Properties predicted by machine learning for possibly hypothetical materials.

La5Ru2Ge (space group I4/mcm)
functional: ML-r2SCAN
small-sphere absorption in water over the 700–1350 nm range: 4.15 μm²/μm³

Fe2CrTeO8 (space group Cmmm)
functional: ML-r2SCAN
logarithmic volume derivative of the magnetic moment: 0.22